Estimates from a network trained on simulations for real and hypothetical materials

According to ML-r²SCAN, the Ag1 Ba1 K2 Sn5(001) surface in Immm, #71 has a work function φ of 2.25 eV. According to ML-r²SCAN, Ga1 Ni1 Sn2 in P-3m1, #164 has a bulk modulus B_0 of 84 GPa. According to ML-r²SCAN, Ag3TaF8 in C2/c has an effective mass of electrons of 0.63 mₑ. At the ML-HSE06+SOC level, the junction between Al0.625Ga0.375As0.1875P0.8125 and AlGaP (Al content 75%) on GaP(001) (remark: this method failed a lab check) shows a conduction band step from Al0.625Ga0.375As0.1875P0.8125 to Al0.75Ga0.25P of -0.08 eV. At the ML-r2SCAN+rVV10 level, amorphous Ga63S29Ge8 (remark: a learned potential made the glass) shows a density of 4.57 g/cm^3. According to ML-r²SCAN, the (10-14) surface of LaMnN2 in R-3m has a work function φ of 2.50 eV. At the ML-r²SCAN level, the Ca4 O9 V2(10-1) surface in P2_1/c, #14 (from the bulk band edges) shows an ionization energy of 6.48 eV. According to ML-r²SCAN, a film of GdSi on InAlAs2 (001) has an interfacial energy γ of -0.36 J m-2. At the ML-r2SCAN+D4 level, As1 H1 O3 in P-1, #2 shows a ΔH_f of -1.18 eV/atom. At the ML-r2SCAN+rVV10 level, a-Hf15.2Zr11.3Ta5.8O67.6 (remark: a learned potential made the glass) shows a density of 7.87 g/cm^3. According to ML-r²SCAN, the Mg5 Pd2 Pt1(100) surface in Pbam, #55 has a work function φ of 3.63 eV. According to ML-r2SCAN+rVV10 with HSE06 band edges, Cmc2_1 Bi2GeO5 (110) covered by P6_3/mmc Nb4AlC3 (0001) (remark: this method failed a lab check) has an electron Schottky barrier of 0.64 eV.